According to ML-r²SCAN, Sr2PrSn2AsO10 (space group P-1) (at 300 K) has a median phonon scattering time for heat-carrying modes of 8.5 ps. According to ML-r²SCAN, Ca1 F2 V1 (space group R-3m, rhombohedral) (at 300 K) has a median phonon scattering time for heat-carrying modes of 5.1 ps. According to ML-r²SCAN, Ba1 Cl2 K2 S2 Sr1 (space group P4mm, tetragonal) (at 300 K) has a median phonon scattering time for heat-carrying modes of 7.4 ps. According to ML-r²SCAN+rVV10, Cs7 K1 S16 Sm8 (space group R-3m, rhombohedral) (at 300 K) has a median phonon scattering time for heat-carrying modes of 15.8 ps. According to ML-r²SCAN, Ca2 O6 Pr1 Sb1 (space group P2<sub>1</sub>/c, monoclinic) (at 300 K) has a median phonon scattering time for heat-carrying modes of 4.4 ps. At the ML-r²SCAN+rVV10 level, Ba1 Ca7 S4 Se1 Te3 (space group C2, monoclinic) (at 300 K) shows a median phonon scattering time for heat-carrying modes of 13.7 ps. At the ML-r²SCAN level, B4 In3 O12 Pr1 (space group C2/c, monoclinic) (at 300 K) shows a median phonon scattering time for heat-carrying modes of 4.8 ps. At the ML-r²SCAN+rVV10 level, As1 Li1 O8 P2 (space group P4/mcc, tetragonal) (at 300 K) shows a median phonon scattering time for heat-carrying modes of 4.4 ps.